Estimates, from a fitted model

# ML-estimated transverse sound velocity [km/s]; ML-estimated hardness [GPa]; ML-estimated polycrystalline Young's modulus [gigapascals]; ML-estimated Debye characteristic temperature [K]; ML-estimated melting temperature T_m [K]
Li3TaCdH2O6: 2.7, 4.09, 99, 394, 1200
EuRbZnAs2: 2.0, 2.67, 53, 207, 1300
CaNaSb: 2.5, 2.32, 53, 267, 1300
Ca3Mn2As4: 2.8, 3.91, 80, 280, 1500
BaSm2Se4 (Pnma): 2.2, 2.43, 68, 219, 1800
Al5S6: 3.7, 3.53, 90, 426, 1300